Surrogate-model predictions

[surrogate r2SCAN+rVV10] Fm-3m CdF2(110) on Fd-3m La2Zr2O7(110): work of separation W_sep = 1.3 J m-2
[surrogate r2SCAN+rVV10] Re(0001) with a NiSi(001) overlayer: work of separation W_sep = 4.2 J m-2
[surrogate r2SCAN+rVV10] B₆P(101̄1) with a HfB₂(101̄1) overlayer (remark: this method failed a lab check: work of separation): work of separation W_sep = 2.9 J m-2
[surrogate r2SCAN+rVV10] P-43m Cu3TaTe4(100) on F-43m ScNiSb(100): work of separation W_sep = 1.6 J m-2
[surrogate r2SCAN+rVV10] cubic CdSe(100) with a LiI(100) overlayer: work of separation W_sep = 0.5 J m-2
[surrogate r2SCAN+rVV10] Ni₅Ge₃(100) with a Nb₂B₃(010) overlayer: work of separation W_sep = 4.7 J m-2
[surrogate r2SCAN+rVV10] Ti₂AlC(0001) with a Pt₃Te₄(0001) overlayer: work of separation W_sep = 2.7 J m-2
[surrogate r2SCAN+rVV10] Ir(111) with a ScAl₃(111) overlayer: work of separation W_sep = 4.8 J m-2
[surrogate r2SCAN+rVV10] Mo(110) on NbSi2(0001) (C40 structure) (remark: this method has passed no lab check, and failed one on pairs that react): work of separation W_sep = 4.7 J m-2
[surrogate r2SCAN+rVV10] MnIr(110) with a Ni(100) overlayer: work of separation W_sep = 4.4 J m-2
[surrogate r2SCAN+rVV10] Cu₂CdSiTe₄(001) with a RuAs₂(101) overlayer: work of separation W_sep = 1.2 J m-2
[surrogate r2SCAN+rVV10] P6/mmm ThIr5(10-10) on Cmcm YGe(001): work of separation W_sep = 3.9 J m-2
[surrogate r2SCAN+rVV10] Mo₃Ga(110) with a FePt(001) overlayer: work of separation W_sep = 5.6 J m-2
[surrogate r2SCAN+rVV10] PrOCl(001) with a rhombohedral CuAlO₂(011̄2) overlayer: work of separation W_sep = 0.4 J m-2
[surrogate r2SCAN+rVV10] Sr₄As₂O(101) with a trigonal GeO₂(101̄0) overlayer: work of separation W_sep = 2.2 J m-2
[surrogate r2SCAN+rVV10] YCrO₃(110) with a Mo(111) overlayer (remark: this method failed a lab check: work of separation): work of separation W_sep = 2.1 J m-2
[surrogate r2SCAN+rVV10] P63/mmc Cd(10-11) on R-3m Bi(01-12): work of separation W_sep = 0.9 J m-2
[surrogate r2SCAN+rVV10] In(001) with a NbTe₄(100) overlayer: work of separation W_sep = 0.7 J m-2
[surrogate r2SCAN+rVV10] hexagonal NbN(101̄0) with a NbGe₂(101̄0) overlayer: work of separation W_sep = 2 J m-2
[surrogate r2SCAN+rVV10] MgPd(111) with a ScS(100) overlayer: work of separation W_sep = 1.8 J m-2